Approximate values from a learned model (not first-principles results)

Calculations on monoclinic Bi<sub>2</sub>ZnS<sub>4</sub> [C2/m] with ML-r2SCAN and PBEsol+U yield a strongest infrared line of 99 cm-1.
Calculations on tetragonal SrSe<sub>3</sub> [P-42<sub>1</sub>m] (evaluated at temperature T = 300 K) with ML-r2SCAN+rVV10 yield a lattice thermal conductivity (c) of 0.93 W/(m K).
Calculations on P2<sub>1</sub>3 cobalt monosilicide (110) covered by Fm-3m aluminum(111) with ML-r2SCAN+rVV10 yield a contact potential of -1.02 eV.
With ML-r2SCAN, we obtain for Y3Au2Zn9 [Immm] a states at Fermi level of 0.428 per eV per atom.
With ML-r2SCAN, we obtain for rhombohedral LiCu<sub>8</sub>Se<sub>6</sub> [R-3] a resistivity times mean free path of 29.4 ×10⁻¹⁶ Ω m².
Calculations on SrFeMoO4 [Pmc21] with ML-r2SCAN+U yield a Debye temperature of the mean phonon frequency of 610 K.
Calculations on orthorhombic Th<sub>2</sub>Sn<sub>4</sub>As<sub>3</sub>Ir<sub>6</sub> [Pnma] with ML-r2SCAN yield a least unscreened plasma energy over polarisations of 1.28 eV.
With ML-r2SCAN, we obtain for monoclinic Hf<sub>16</sub>Ga<sub>14</sub>Fe<sub>2</sub>Pt<sub>3</sub> [P2/m] a permittivity at 633 nm (ε1) of 3.0.